Machine-learning estimates for materials that may not exist:

[ML-r2SCAN+rVV10 with HSE06 band edges] InP(110) [F-43m] deposited on BaNiO₃(11-20) [P6₃/mmc]: valence band discontinuity ΔEv (positive if higher in the film) = 2.23 eV